Machine-learning estimates, not calculations

According to estimated HSE, hafnium-site niobium neighboring hafnium-site niobium (Nb_Hf–Nb_Hf) in monoclinic hafnium(IV) oxide (space group P2₁/c, no. 14) (remark: shallow levels aren't counted) has a transition level ε(+/2+) measured from the VBM of 3.51 eV.

At the surrogate HSE level, carbon-site fluorine neighboring carbon-site sulfur (F_C–S_C) in 4H-carborundum (space group P6₃mc, no. 186) (remark: shallow levels aren't counted) shows a transition level ε(+/2+) measured from the VBM of 2.04 eV.